The following values are all machine-learning estimates of the named functional's results, rather than calculations or measurements. Some random noise has been added.

At the ML-estimated r2SCAN level, the relaxed work of adhesion for the interface between Ag(111) and ZrO2(001) (tetragonal zirconia structure) containing 0.56 ML of Al (remark: not checked against measurements) is about 1.2 J/m2.
Going by ML-estimated r2SCAN, the segregation energy (final minus initial energy as the dopant leaves the semiconductor interior for the best interface site) for the C_Si substitutional defect where TiN meets Si(110) (remark: an idealized interface) should be -0.93 eV.
Method: ML-estimated r2SCAN; property: segregation energy (negative when the best interface site is more stable than a site inside the semiconductor); structure: a single Pt interstitial located at the Si(001)/Hf3Si2 (U3Si2 type) boundary (remark: an idealized interface); value: -2.00 eV.
System: the Ag(111)-on-Sr2TiO4(001) (K2NiF4 structure) interface carrying 1.0e15 atoms/cm² of Si (remark: this method failed a lab check: a work of adhesion's change between two substrates); functional: ML-estimated r2SCAN+rVV10; interfacial work of separation (both surfaces relaxed, impurity retained by the one that binds it more strongly): 1.30 J/m2.
Entry for the product of one Zr atom adsorbed on the sheet falling into the W monovacancy in monolayer WSe2: ML-estimated HSE06 defect binding energy (pair and separate parts all uncharged, positive means bound) = 6.15 eV.
The short answer is that the ML-estimated r2SCAN segregation energy per atom (most stable interface position minus a position inside the semiconductor) for one H atom in an interstitial position at the interface between Ti3Rh5 and Si(110) (remark: an idealized interface) is -1.2 eV.
When substitutional vanadium on the Ga site as a nearest neighbour of Li at an interstitial site in InGaZnO4 (P2/m) (remark: all defects neutral) is treated with ML-estimated HSE06, the pair binding energy is 0.5 eV.
Checked the ML-estimated r2SCAN bulk-to-interface segregation energy for the Ti interstitial at the interface of amorphous Sn0.6Zn0.4O1.6 on Si(001) (remark: an idealized interface; a learned potential made the glass) and got -1.9 eV.
Turning to As at a site normally held by Ge at the plane of contact between Ga and Ge(001) (remark: an idealized interface), the ML-estimated r2SCAN interface segregation energy (referenced to the dopant inside the semiconductor, negative if the best interface site attracts it) amounts to -1.3 eV.
With the ML-estimated HSE06 functional, the incremental binding energy (separate cluster and interstitial minus the combined complex, all neutral) for one Cu atom in an interstitial position held at a vacancy whose nearest neighbours include three B in Si works out to 2.84 eV.
With the ML-estimated HSE06 functional, the binding energy (energy released when two neutral defects form a neutral pair) for Na at a site normally held by Al immediately neighbouring the Fe_i defect in wurtzite AlN works out to 5.5 eV.
System: Pt(111) on B-ended TiB2(0001) (aluminium diboride structure) with 3.6 atoms of F per square nanometre trapped beneath the film (remark: not checked against measurements); functional: ML-estimated r2SCAN; work of separation: 0.93 J/m².
For the pair dissociation energy (energy needed to split the neutral pair into isolated neutral defects) for P occupying one Ga site and a single Ga vacancy on neighbouring sites in GaN (P63mc), the ML-estimated HSE06 value is 4.5 eV.
[ML-estimated HSE06] The pair binding strength (energy by which the neutral pair lies below its separate neutral constituents) for SiGe, ordered as zinc blende (the real alloy is random) with Li occupying one Si site sitting right next to P at a site normally held by Si is 1.5 eV.
